Estimates for ideal, clean interfaces

When the Mg(0001)/MnP-type PtSi(011) interface is calculated with estimated r2SCAN+rVV10 (remark: this method has passed no lab check, and failed one on pairs that react), the work of interfacial separation per unit area is 1.97 J/m^2. When P63mc InN(10-10) on F-43m BeSe(110) is calculated with estimated r2SCAN+rVV10, the interface separation energy is 1.12 J/m^2. When Ir(001) on NbN(001) (rock salt structure) is calculated with estimated r2SCAN+rVV10 (remark: this method has passed no lab check, and failed one on pairs that react), the work of interfacial separation per unit area is 4.18 J/m^2. When P63/mcm Ti5Si3(0001) on Fm-3m ThN(111) is calculated with estimated r2SCAN+rVV10, the interface separation energy is 2.93 J/m^2.